Learned estimates of DFT results for known or invented materials

When sodium bismuth scandium sulfide (Na₃BiSc₂S₆) [C2/m, #12] is calculated with ML-r2SCAN, the r2SCAN-calculated gap in the absence of spin-orbit effects is 2.57 eV.
When cesium lithium francium hydride (Cs₄Li₃FrH₈) [R3̄m, #166] is calculated with ML-r2SCAN, the r2SCAN-calculated gap in the absence of spin-orbit effects is 3.05 eV.
We ran ML-r2SCAN on potassium nickel selenide (K₂NiSe₂) [Cmcm, #63] and found that its r2SCAN-calculated gap in the absence of spin-orbit effects is 0.72 eV.
When Li4Be(NH2)6 [Fdd2] is calculated with ML-r2SCAN, the r2SCAN-calculated gap in the absence of spin-orbit effects is 3.47 eV.
When Hf₇O₁₁N₂ [P1, #1] is calculated with ML-r2SCAN, the r2SCAN-calculated gap in the absence of spin-orbit effects is 3.93 eV.
We ran ML-r2SCAN on Zn₂₄H₂₂I₆S₆ [P1̄, #2] and found that its r2SCAN-calculated gap in the absence of spin-orbit effects is 2.45 eV.
When Li3Ba3As2P [P-62m] is calculated with ML-r2SCAN, the r2SCAN-calculated gap in the absence of spin-orbit effects is 1.11 eV.
We ran ML-r2SCAN on lanthanum silver lead selenide (La₃AgPbSe₇) [P6₃, #173] and found that its r2SCAN-calculated gap in the absence of spin-orbit effects is 1.05 eV.
We ran ML-r2SCAN on Ag2HfF6 [C2/c] and found that its r2SCAN-calculated gap in the absence of spin-orbit effects is 2.72 eV.
When Ba₂Sr(OH)₆ [R3̄, #148] is calculated with ML-r2SCAN, the r2SCAN-calculated gap in the absence of spin-orbit effects is 5.04 eV.
We ran ML-r2SCAN on CdSiAs₆O₁₆ [P2₁/m, #11] and found that its r2SCAN-calculated gap in the absence of spin-orbit effects is 3.93 eV.
When C₁₂H₆CdF₂N₂O₄ [C2/c, #15] is calculated with ML-r2SCAN, the r2SCAN-calculated gap in the absence of spin-orbit effects is 3.49 eV.
When cesium potassium rubidium chloride (CsKRb₁₀Cl₁₂) [C2/m, #12] is calculated with ML-r2SCAN, the r2SCAN-calculated gap in the absence of spin-orbit effects is 5.57 eV.
We ran ML-r2SCAN on Na2LiBP2O8 [P21/c] and found that its r2SCAN-calculated gap in the absence of spin-orbit effects is 6.29 eV.
We ran ML-r2SCAN on cesium barium magnesium hydride (Cs₂BaMgH₆) [Fm3̄m, #225] and found that its r2SCAN-calculated gap in the absence of spin-orbit effects is 2.96 eV.
When K₁₄AtI₃Br₂O₄ [P1, #1] is calculated with ML-r2SCAN, the r2SCAN-calculated gap in the absence of spin-orbit effects is 1.83 eV.
When barium protactinium arsenide (Ba₂PaAs₃) [C2/m, #12] is calculated with ML-r2SCAN, the r2SCAN-calculated gap in the absence of spin-orbit effects is 0.95 eV.
We ran ML-r2SCAN on Na₃GeAu₃Br₈Cl₆ [C2/c, #15] and found that its r2SCAN-calculated gap in the absence of spin-orbit effects is 1.30 eV.
We ran ML-r2SCAN on Mg₃ZnTe₃Pb₄Se₅ [P2₁2₁2, #18] and found that its r2SCAN-calculated gap in the absence of spin-orbit effects is 1.26 eV.
We ran ML-r2SCAN on RbSrBCl₆ [Pm3̄m, #221] and found that its r2SCAN-calculated gap in the absence of spin-orbit effects is 4.76 eV.
When lutetium cadmium oxide (Lu₂CdO₄) [Fd3̄m, #227] is calculated with ML-r2SCAN, the r2SCAN-calculated gap in the absence of spin-orbit effects is 2.57 eV.
When RbSn₂SiSb₃ [Pmc2₁, #26] is calculated with ML-r2SCAN, the r2SCAN-calculated gap in the absence of spin-orbit effects is 0.65 eV.
When lithium yttrium zirconium sulfide (LiYZrS₄) [Imma, #74] is calculated with ML-r2SCAN, the r2SCAN-calculated gap in the absence of spin-orbit effects is 1.47 eV.
When Ba3CdTi2O8 [P-3m1] is calculated with ML-r2SCAN, the r2SCAN-calculated gap in the absence of spin-orbit effects is 4.48 eV.
We ran ML-r2SCAN on C₁₀H₁₇N₃O₄ [P2₁, #4] and found that its r2SCAN-calculated gap in the absence of spin-orbit effects is 4.18 eV.
When C₄H₁₂O₃P₂ [C2/c, #15] is calculated with ML-r2SCAN, the r2SCAN-calculated gap in the absence of spin-orbit effects is 6.36 eV.
We ran ML-r2SCAN on rubidium mercury fluoride (Rb₂Hg₃F₈) [C2/m, #12] and found that its r2SCAN-calculated gap in the absence of spin-orbit effects is 2.50 eV.
When AgGaSeS [I212121] is calculated with ML-r2SCAN, the r2SCAN-calculated gap in the absence of spin-orbit effects is 1.26 eV.
When silver barium tin fluoride (Ag₂BaSnF₈) [P1̄, #2] is calculated with ML-r2SCAN, the r2SCAN-calculated gap in the absence of spin-orbit effects is 2.08 eV.
We ran ML-r2SCAN on Ra₂AgBrN₃F₃ [P2/c, #13] and found that its r2SCAN-calculated gap in the absence of spin-orbit effects is 3.10 eV.
We ran ML-r2SCAN on potassium calcium hydride (KCaH₃) [P4/nnc, #126] and found that its r2SCAN-calculated gap in the absence of spin-orbit effects is 3.70 eV.
When NaLiB2Se4 [P21] is calculated with ML-r2SCAN, the r2SCAN-calculated gap in the absence of spin-orbit effects is 2.71 eV.